Surrogate-model predictions (not first-principles results):

Formula	Symmetry	Functional	Heat of formation [eV/atom]
WNi9Zn2	Im-3m	ML-r²SCAN	-0.10